Surrogate-model predictions

At the estimated r2SCAN+rVV10 level, perovskite KTaO₃(100) grown on tetragonal AgGaS₂(101) shows a work per unit area to separate the interface into two free surfaces of 0.87 J/m².
According to estimated r2SCAN+rVV10, orthorhombic SrZnO₂(001) grown on tetragonal Ba₃SiO₅(110) has a work per unit area to separate the interface into two free surfaces of 1.57 J/m².